Machine-learning estimates, not calculations

ZrPtGe(100) (Pnma) on an AgScSe₂(101̄4) (P3̄m1) substrate by ML-estimated r2SCAN+rVV10 (remark: this method failed a lab check: work of separation) => W_sep 2.7 J/m²
MoO₂(100) (P4₂/mnm) on a SbI₃(011̄2) (R3̄) substrate by ML-estimated r2SCAN+rVV10 (remark: this method failed a lab check: work of separation) => W_sep 0.19 J/m²
PdTe₂(0001) (P3̄m1) on a FePt(101) (P4/mmm) substrate by ML-estimated r2SCAN+rVV10 => W_sep 1.85 J/m²
Os(101̄1) (P6₃/mmc) on a RbSmSe₂(101̄1) (R3̄m) substrate by ML-estimated r2SCAN+rVV10 (remark: this method failed a lab check: work of separation) => W_sep 1.41 J/m²
Ta₂N(101̄0) (P3̄1m) on a Ba₃SnO(110) (Pm3̄m) substrate by ML-estimated r2SCAN+rVV10 => W_sep 1.6 J/m²
Au(100) (Fm3̄m) on a NiSb₂(110) (Pnnm) substrate by ML-estimated r2SCAN+rVV10 => W_sep 2.14 J/m²
Au(110) (Fm3̄m) on a LuMg(110) (Pm3̄m) substrate by ML-estimated r2SCAN+rVV10 => W_sep 3.64 J/m²
YGa₂(0001) (P6/mmm) on a HfMo₂(111) (Fd3̄m) substrate by ML-estimated r2SCAN+rVV10 => W_sep 4.09 J/m²